Surrogate-model predictions

| Formula | Theory | Remark | Work of separation per unit area [J/m2] |
|---|---|---|---|
| L10 NbIr(110) covered by orthorhombic W2C(101) | ML-predicted r²SCAN+rVV10 | - | 5.25 |
| cubic BP(100) covered by rhombohedral Ni3S2(10-11) | ML-predicted r²SCAN+rVV10 | this method failed a lab check: work of separation | 2.11 |
| Im-3m Ta(100) on Fm-3m VN(100) | ML-predicted r²SCAN+rVV10 | - | 3.57 |
| tetragonal Nb5Se4(110) covered by orthorhombic Pd3Te2(010) | ML-predicted r²SCAN+rVV10 | - | 1.44 |
| P63/mmc Ti(0001) on C2/c CaAl4O7(100) | ML-predicted r²SCAN+rVV10 | this method failed a lab check: work of separation | 1.86 |
| monoclinic SrAl4O7(001) covered by tetragonal InGaSb2(100) [zincblende (110)] | ML-predicted r²SCAN+rVV10 | - | 1.08 |
| Fm-3m Al(100) on P4/mmm K2PdCl4(100) | ML-predicted r²SCAN+rVV10 | this method failed a lab check: work of separation | 0.21 |
| rhombohedral Sr2NI(10-14) covered by tetragonal TaP(101) | ML-predicted r²SCAN+rVV10 | this method failed a lab check: work of separation | 1 |